ML-DFT (r2SCAN) gives NdMo2Fe10 (Immm) (remark: 4f levels left out) a predicted Eg of 0.0 eV.

ML-r2SCAN+rVV10 gives TlAlGeO4 (P2_1/c) a predicted Eg of 4.0 eV.